Estimates for ideal, clean interfaces

Q: What does estimated r2SCAN+rVV10 give for a Pm-3m TbZn(111)/I4_1/amd ThCl4(100) stack (remark: this method failed a lab check: work of separation)?
A: The work of separation is 1.43 J/m².

Task: estimate the estimated r2SCAN+rVV10 result for a P-62m CaP(10-10)/Pnma LaFeO3(100) stack.
Answer: work of separation 1.48 J/m²

Task: estimate the estimated r2SCAN+rVV10 result for an I4/mmm WSi2(110)/Pm-3m LaPd3(111) stack.
Answer: work of separation 2.79 J/m²

Q: What does estimated r2SCAN+rVV10 give for F-43m ScAuSn(100) on P4/nmm BaHCl(001)?
A: The work of separation is 0.69 J/m².

Task: estimate the estimated r2SCAN+rVV10 result for an I4/mmm WSi2(101)/Pm-3m SmRh(111) stack.
Answer: work of separation 3.71 J/m²

Task: estimate the estimated r2SCAN+rVV10 result for the SiO2(100) (rutile structure)–Sc(0001) interface (remark: this method failed a lab check: a work of adhesion's change between two substrates).
Answer: work of separation 2.06 J/m²

Q: What does estimated r2SCAN+rVV10 give for a R-3m Bi3Se4(0001)/P4/nmm BaHBr(001) stack (remark: this method failed a lab check: work of separation)?
A: The work of separation is 0.21 J/m².

Q: What does estimated r2SCAN+rVV10 give for a Cmce Ga(100)/Fm-3m SrSe(100) stack (remark: this method failed a lab check: work of separation)?
A: The work of separation is 0.61 J/m².

Q: What does estimated r2SCAN+rVV10 give for the Li2SiO3(100) (lithium metasilicate type)–La(111) interface (remark: this method failed a lab check: a work of adhesion's change between two substrates)?
A: The work of separation is 0.69 J/m².

Q: What does estimated r2SCAN+rVV10 give for Pm-3n Nb3Ge(111) on Pm-3m SmRh(111)?
A: The work of separation is 3.72 J/m².

Q: What does estimated r2SCAN+rVV10 give for P63/mmc Pt2B(0001) on I4/mmm SrO2(001) (remark: this method failed a lab check: work of separation)?
A: The work of separation is 0.93 J/m².

Task: estimate the estimated r2SCAN+rVV10 result for a P6/mmm YSi2(10-11)/P6_3/mmc Ti2GaC(0001) stack.
Answer: work of separation 3.58 J/m²

Task: estimate the estimated r2SCAN+rVV10 result for an I4/mmm Pr2O2Te(101)/F-43m AlSb(110) stack.
Answer: work of separation 0.48 J/m²

Task: estimate the estimated r2SCAN+rVV10 result for Pm-3n Mo3Ga(110) on F-43m BN(110) (remark: this method failed a lab check: work of separation).
Answer: work of separation 2.53 J/m²

Task: estimate the estimated r2SCAN+rVV10 result for a Pm-3m NbIr3(111)/P-6m2 WN(10-10) stack.
Answer: work of separation 2.84 J/m²

Task: estimate the estimated r2SCAN+rVV10 result for a Fm-3m PbS(111)/I4_1/amd GdVO4(100) stack.
Answer: work of separation 0.32 J/m²

Task: estimate the estimated r2SCAN+rVV10 result for a R-3m RbDyO2(10-14)/Fm-3m KI(110) stack.
Answer: work of separation 0.31 J/m²

Task: estimate the estimated r2SCAN+rVV10 result for an Im-3m Na(110)/Pm-3m BaNbO3(111) stack.
Answer: work of separation 0.9 J/m²

Q: What does estimated r2SCAN+rVV10 give for Zr(0001) on TiAl-ended Ti3AlN(111) (antiperovskite structure) (remark: this method has passed no lab check, and failed one on pairs that react)?
A: The work of separation is 3.86 J/m².

Task: estimate the estimated r2SCAN+rVV10 result for P-3m1 PtTe2(0001) on P63/mcm Zr5Al3C(0001).
Answer: work of separation 2.06 J/m²

Task: estimate the estimated r2SCAN+rVV10 result for a Fd-3m Si(110)/R-3m RbNdO2(10-14) stack.
Answer: work of separation 0.91 J/m²

Q: What does estimated r2SCAN+rVV10 give for a Pm-3n Nb3Pt(110)/Fmmm Cs2P3(001) stack (remark: this method failed a lab check: work of separation)?
A: The work of separation is 0.63 J/m².

Task: estimate the estimated r2SCAN+rVV10 result for a P2_1/c NdPO4(010)/I-42d MgGeP2(110) stack.
Answer: work of separation 0.87 J/m²

Q: What does estimated r2SCAN+rVV10 give for a P4/mmm CoPt(001)/Pm-3m ErMg(100) stack?
A: The work of separation is 4.4 J/m².

Q: What does estimated r2SCAN+rVV10 give for an Im-3m Nb(110)/Im-3m W(110) stack?
A: The work of separation is 5.53 J/m².

Q: What does estimated r2SCAN+rVV10 give for a R-3c LaCuO3(01-12)/Amm2 BaTiO3(100) stack (remark: this method failed a lab check: work of separation)?
A: The work of separation is 3.2 J/m².

Task: estimate the estimated r2SCAN+rVV10 result for Pm-3m YbHg(100) on C2/c SrSiO3(11-1) (remark: this method failed a lab check: work of separation).
Answer: work of separation 1.03 J/m²

Task: estimate the estimated r2SCAN+rVV10 result for an I4/mmm NbGa3(112)/Pm-3m FeNi3(110) stack.
Answer: work of separation 4.09 J/m²

Task: estimate the estimated r2SCAN+rVV10 result for a Pmn2_1 Cu2CdSiS4(110)/Fd-3m ZnFe2O4(111) stack.
Answer: work of separation 0.98 J/m²

Q: What does estimated r2SCAN+rVV10 give for a Fm-3m YB12(110)/Pmmn Cu3Ge(100) stack?
A: The work of separation is 2.68 J/m².

Q: What does estimated r2SCAN+rVV10 give for a Fm-3m Rb2SnCl6(110)/I-42m Cu2ZnSiTe4(110) stack?
A: The work of separation is 0.3 J/m².

Q: What does estimated r2SCAN+rVV10 give for the N-ended Ti3AlN(001) (antiperovskite type)–Sn(100) interface (remark: this method has passed no lab check, and failed one on pairs that react)?
A: The work of separation is 2.01 J/m².